Properties predicted by machine learning for real and hypothetical materials:

CoAlO2(OH)2 (Pm, #6), F dopant on an O site / ML-r2SCAN with HSE06 band edges (remark: further charges may be stable) / trap level E_t − E_v (+/0): 2.52 eV
ZnTiO3 (R-3), Nb on Ti's site / ML-DD-RSH-CAM (remark: further charges may be stable) / trap level E_t − E_v (+/0): 4.64 eV
thallium(I) formate (TlHCO2) (Pnna, #52), Pb dopant on a Tl site / ML-HSE06 (remark: further charges may be stable) / trap level E_t − E_v (+/0): 3.54 eV
CdInPSe (R3m, #160), Sn dopant on an In site / ML-r2SCAN+rVV10 with HSE06 band edges (remark: further charges may be stable) / trap level E_t − E_v (+/0): 1.34 eV
triclinic La2W2O9, Y dopant on a La site / ML-HSE06 (remark: further charges may be stable) / trap level E_t − E_v (+/0): 0.82 eV
Mg2TaN3 (C2/m, #12), O dopant on a N site / ML-r2SCAN with HSE06 band edges (remark: further charges may be stable) / trap level E_t − E_v (+/0): 2.12 eV
BaSiN2 (Cmce), Nd on Ba's site / ML-r2SCAN with HSE06 band edges (remark: further charges may be stable; 4f levels left out) / trap level E_t − E_v (+/0): 3.19 eV
NaCuTiS3 (Pnma), interstitial H / ML-HSE06 (remark: further charges may be stable) / trap level E_t − E_v (+/0): 0.77 eV
BaIn2O4 (P21/c, #14), Sn dopant on an In site / ML-DD-RSH-CAM (remark: further charges may be stable) / trap level E_t − E_v (+/0): 3.82 eV
tricalcium tungstate (Ca3WO6) (P21/c, #14), O vacancy / ML-HSE06 (remark: further charges may be stable) / trap level E_t − E_v (+/0): 4.28 eV
Zn4FeSe5 (P1, #1), N dopant on a Fe site / ML-HSE06 (remark: further charges may be stable) / trap level E_t − E_v (+/0): 0.38 eV
ordered Mg0.25Hg0.75S (P-43m, #215), F dopant on a S site / ML-HSE06 (remark: further charges may be stable) / trap level E_t − E_v (+/0): 1.37 eV